Approximate values: calculated results with some random noise added.

Within the approximate r2SCAN+rVV10 with HSE06 band edges approximation, the n-type barrier height for a film of Sb(0001) on CaTiO$_{3}$(100) takes the value 0.4 eV.
What does approximate r2SCAN+rVV10 with HSE06 band edges give for the n-type barrier height of a film of Ni(001) on TiO2-terminated SrTiO$_{3}$(001)? about 0.84 eV.
Turning to Fm-3m ThP(100) on R3m GeTe(11-20) (remark: this method failed a lab check: a barrier's change between two metals on one substrate), the approximate r2SCAN+rVV10 with HSE06 band edges n-type barrier height amounts to about 0.4 eV.
We report the approximate r2SCAN+rVV10 with HSE06 band edges n-type barrier height for fcc Au(100) on a PbFCl-type LaSF(001) substrate (remark: this method failed a lab check: a barrier's change between two metals on one substrate) as about -0.37 eV.
For bcc Li(100) on a scheelite-type CaZnF$_{4}$(001) substrate (remark: this method failed a lab check: a barrier's change between two metals on one substrate), approximate r2SCAN+rVV10 with HSE06 band edges gives the n-type barrier height as 0.94 eV.
Result for Fm-3m Cu(100) on I4/m Ba2CaWO6(001) (remark: this method failed a lab check: a barrier's change between two metals on one substrate), approximate r2SCAN+rVV10 with HSE06 band edges level, n-type barrier height: about 0.9 eV.
With the approximate r2SCAN+rVV10 with HSE06 band edges functional, the n-type barrier height for tetragonal Y$_{2}$BiO$_{2}$(103) on a rhombohedral Ba$_{3}$Nb$_{2}$O$_{8}$(01$\bar{1}$2) substrate (remark: this method failed a lab check: a barrier's change between two metals on one substrate) works out to 1.43 eV.
With the approximate r2SCAN+rVV10 with HSE06 band edges functional, the n-type barrier height for the Al(110)/ML WSe$_{2}$ contact (remark: this method failed a lab check: a barrier's change between two contacts, against spectra) works out to 0.80 eV.
Density functional theory with approximate r2SCAN with hybrid band edges puts the conduction-edge offset (Ti$_{0.8}$Hf$_{0.2}$O$_{2}$ minus WSe$_{2}$) for Hf$_{0.2}$Ti$_{0.8}$O$_{2}$ on ML WSe$_{2}$ (remark: a learned potential made the glass; this method failed its lab check) at -0.18 eV.
Approximate r2SCAN+rVV10 with HSE06 band edges | bcc Mo(111) on a trigonal CaMg$_{2}$Sb$_{2}$(0001) substrate (remark: this method failed a lab check: a barrier's change between two metals on one substrate) | n-type barrier height | about 0.38 eV
System: a film of RuAl(110) on LiAlO$_{2}$(100); functional: approximate r2SCAN+rVV10 with HSE06 band edges; n-type barrier height: about 2.71 eV.
For the n-type barrier height of a film of Co(0001) on SrO-terminated SrTiO$_{3}$(001), approximate r2SCAN+rVV10 with HSE06 band edges yields about 0.13 eV.
